Surrogate-model predictions

diamond (carbon), (Ge_{C} + Beᵢ) complex by ML-HSE06 -> E_bind (Fermi energy at the valence band edge, isolated defects minus complex) -0.12 eV
HfSiO4 (space group I41/amd), N on O's site next to Zr on Hf's site by estimated HSE06 (remark: shallow levels aren't counted) -> (0/+) defect level below the bottom of the conduction band 5.77 eV
zinc-blende InP (space group F-43m), As on P's site next to Ga on In's site by ML-estimated HSE06 -> E_bind (As_{P}⁰ + Ga_{In}⁰ ⇌ (As_{P}–Ga_{In})⁰, isolated defects minus complex) 0.06 eV
h-BN (space group P63/mmc), Al on B's site next to Cd on B's site by ML-estimated HSE06 (remark: shallow levels aren't counted) -> (−/0) defect level above the top of the valence band 2.05 eV
beta-gallium(III) oxide, (Cl_{O} + Crᵢ) complex by ML-estimated HSE06 -> E_bind (Cl_{O}⁺ + Crᵢ⁰ ⇌ (Cl_{O}–Crᵢ)⁺, isolated defects minus complex) 0.03 eV
silicon, La interstitial migration, singly positive by surrogate HSE06 -> migration barrier 1.57 eV
CdTe (space group F-43m), Re migration by the interstitial mechanism, zinc-blende, charge +1 by surrogate HSE06 -> migration barrier 0.76 eV
ferroelectric orthorhombic hafnia, (W_{Hf} + Kᵢ) complex by estimated HSE06 -> E_bind (W_{Hf}⁴⁻ + Kᵢ⁻ ⇌ (W_{Hf}–Kᵢ)⁵⁻, isolated defects minus complex) 1.61 eV